{"compound": "Sc4ZnSe2Te", "space_group": "P2/m", "system": "Te migration by the vacancy mechanism, path: the easiest", "method": "ML-r²SCAN on a learned potential's paths", "migration barrier [eV]": 2.2}
{"compound": "SnK2O3", "space_group": "Pnma", "system": "diffusion of interstitial Sn, ion charge: 2, path: the easiest", "method": "ML-r²SCAN on a learned potential's paths", "migration barrier [eV]": 0.6}
{"compound": "ordered Ba0.75Sr0.25TiO3", "space_group": "I4mm", "system": "Ba vacancy (V_Ba) diffusion, ion charge: 2, path: the easiest", "method": "ML-HSE06 on a learned potential's paths", "migration barrier [eV]": 4.4}
{"compound": "Fe4LuCaSi4", "space_group": "P4/mmm", "system": "Si vacancy (V_Si) diffusion, path: the easiest", "method": "ML-r²SCAN on a learned potential's paths", "migration barrier [eV]": 1.4}
{"compound": "GaAg2O9As2", "space_group": "C2", "system": "Ga vacancy (V_Ga) diffusion, ion charge: 2, path: the easiest", "method": "ML-r²SCAN+U on a learned potential's paths", "migration barrier [eV]": 1.7}
{"compound": "Mg2Ge", "space_group": "Fm-3m", "system": "diffusion of interstitial Ge, path: the easiest", "method": "ML-r²SCAN on a learned potential's paths", "migration barrier [eV]": 1.3}
{"compound": "InRbO2", "space_group": "R-3m", "system": "Rb vacancy (V_Rb) diffusion, ion charge: 1, path: the easiest", "method": "ML-r²SCAN on a learned potential's paths", "migration barrier [eV]": 0.4}
{"compound": "WZn3Zr3", "space_group": "Fd-3m", "system": "Zn vacancy (V_Zn) diffusion, path: the easiest", "method": "ML-r²SCAN on a learned potential's paths", "migration barrier [eV]": 0.9}
{"compound": "NiSc3B7", "space_group": "Cmcm", "system": "Ni vacancy (V_Ni) diffusion, path: the easiest", "method": "ML-r²SCAN+rVV10 on a learned potential's paths", "migration barrier [eV]": 3.0}
{"compound": "fluorite-type O2Ge", "system": "O vacancy (V_O) diffusion, ion charge: 2, path: the easiest", "method": "ML-r²SCAN on a learned potential's paths", "migration barrier [eV]": 0.9}
{"compound": "Mo2Hf", "space_group": "Fd-3m", "system": "diffusion of interstitial Mo, path: the easiest", "method": "ML-r²SCAN on a learned potential's paths", "migration barrier [eV]": 0.4}
{"compound": "MgSe", "space_group": "P63mc", "system": "diffusion of interstitial Se, path: the easiest", "method": "ML-r²SCAN+rVV10 on a learned potential's paths", "migration barrier [eV]": 0.4}
{"compound": "BaZn3S4", "space_group": "I-42m", "system": "S vacancy (V_S) diffusion, ion charge: -2, path: the easiest", "method": "ML-HSE06 on a learned potential's paths", "migration barrier [eV]": 1.0}
{"compound": "MgCa7Se8", "space_group": "F-43m", "system": "Mg migration by the interstitial mechanism, charge: 2, path: the easiest", "method": "ML-r²SCAN on a learned potential's paths", "migration barrier [eV]": 0.8}
{"compound": "Ca6Rh7O16", "space_group": "I-43d", "system": "Ca migration by the vacancy mechanism, path: the easiest", "method": "ML-r²SCAN on a learned potential's paths", "migration barrier [eV]": 1.1}
{"compound": "W2Mn", "space_group": "P-31m", "system": "W migration by the vacancy mechanism, path: the easiest", "method": "ML-r²SCAN on a learned potential's paths", "migration barrier [eV]": 1.8}